Learned estimates of DFT results for possibly hypothetical materials.

[ML-r2SCAN] EuCe2S2F4 (space group I4/mmm, #139): max. plasma freq. = 0.87 eV
[ML-r2SCAN] Cu4MgCa (space group C2/m, #12): max. plasma freq. = 6.24 eV
[ML-r2SCAN] SrRhSn2 (space group Cmcm): max. plasma freq. = 4.82 eV
[ML-r2SCAN] Ti2Nb2C3 (space group C2/m): max. plasma freq. = 3.90 eV
[ML-r2SCAN] Ti6Sc5Zr6N20 (space group C2/m, #12): max. plasma freq. = 3.05 eV
[ML-r2SCAN] SrBi8Ir2 (space group C2/m): max. plasma freq. = 3.01 eV
[ML-r2SCAN] AlSc7Ge5C (space group P-1, #2): max. plasma freq. = 2.89 eV
[ML-r2SCAN+rVV10] Ir2Cu2In4LaBa4 (space group P4/nmm, #129): max. plasma freq. = 2.93 eV
[ML-r2SCAN] Sc2GeSb (space group Cmcm): max. plasma freq. = 3.32 eV
[ML-r2SCAN] Mg3NbIr12 (space group P4/mmm): max. plasma freq. = 5.42 eV
[ML-r2SCAN] ordered MoSb0.5As0.5 (space group Pbcm, #57): max. plasma freq. = 2.92 eV
[ML-r2SCAN] Au2RhBa6 (space group Pnnm, #58): max. plasma freq. = 1.93 eV